About these data: all values are estimated by a machine-learned model of the named method and are neither calculated nor measured. Some random noise has been added.

Going by ML-predicted r²SCAN, the bulk-to-interface transfer energy (dopant energy at the best interface site minus that in the semiconductor) for a substitutional In atom at the boundary between Ge (111) and a film of Hf5Si3 (remark: an idealized interface) should be -0.5 eV.
For Al (001) on B-terminated AlB2 (0001) (aluminium diboride structure) with 1/4 ML of O trapped beneath the film (remark: this method has passed no lab check, and failed one on pairs that react), the relaxed work of separation expected from ML-predicted r2SCAN+rVV10 is 2.65 J/m².
If you need the relaxed separation work (lower of the values for leaving the impurity on the film or on the substrate) for the interface between Cu (001) and SnO2 (110) (rutile structure) containing 10.5 atoms of C per square nanometre (remark: this method failed a lab check: a work of adhesion's change between two substrates), ML-predicted r2SCAN+rVV10 gives 0.47 J/m².
Checked the ML-predicted HSE binding energy of the complex for neutral pair from neutral constituents (> 0 is attractive) for the W-Hf pair (W_Si–Hfᵢ) in zinc blende SiGe (F-43m, alloy with ordered site occupancy) and got 2.06 eV.
For an added S atom on top of the layer and the Sc-on-Te substitution in adjacent positions in the single-layer MoTe2 lattice, the binding energy (separated minus paired, all defects neutral) at the ML-predicted HSE level of theory is about 2.1 eV.
For a Niᵢ-Se_O pair in antiferrodistortive strontium titanate, ML-predicted HSE gives the association energy (> 0 is attractive) for neutral pair from neutral constituents as 0.0 eV.
Going by ML-predicted HSE, the pair binding energy (isolated defects minus complex) for neutral pair from neutral constituents for the Sb-Cr pair (Sb_{Si}–Cr_{i}) in zinc-blende SiGe (ordered alloy phase) should be about 0.2 eV.
This section concerns the As_Si substitutional defect at the interface of Si (111) with an overlayer of TiN (remark: an idealized interface), whose minimum segregation energy (interface minus semiconductor interior, at the most favourable site) in ML-predicted r²SCAN is -1.18 eV.
For Cd on Si's site next to interstitial Cr in zinc-blende SiGe (F-43m, an ordered alloy), the complex binding energy for neutral pair from neutral constituents (energy released on pairing) at the ML-predicted HSE level of theory is 2.0 eV.
For a system consisting of a single Te atom replacing Si sitting between the amorphous AlO1.29N0.14 film and the Si (001) surface (remark: an idealized interface; a learned potential made the glass), the ML-predicted r²SCAN segregation energy (final minus initial energy as the dopant leaves the semiconductor interior for the best interface site) is about -0.95 eV.
When the Pt (111)/SrF2 (110) (fluorite structure) interface after the addition of C at 2.8 atoms per nm² (remark: not checked against measurements) is treated with ML-predicted r²SCAN, the relaxed film-substrate work of separation is 0.5 J/m².
As for a V_In-Mg_Zn pair in IGZO (P2/m, No. 10, ordered alloy), the binding energy Eb for neutral pair from neutral constituents (positive = bound) with ML-predicted HSE comes out at -0.2 eV.
The entry for Ni on Ga's site next to Se on As's site in zinc-blende GaAs (F-43m) records the ML-predicted HSE binding energy Eb (neutral pair from neutral constituents, positive means attraction) as about 0.6 eV.
If ML-predicted HSE is used for the complex formed when an interstitial Hf atom joins a vacant site bordered by two S in substitutional positions in diamond-cubic Ge (#227) (remark: all defects neutral), the resulting binding energy of the added interstitial is 3.44 eV.
For Sc2O3 (110) (bixbyite structure) covered first with an amount of H equivalent to 1.25 ML and then with Sb (0001) (remark: not checked against measurements), the ML-predicted r²SCAN relaxed separation work (lower of the values for leaving the impurity on the film or on the substrate) is 0.2 J/m².
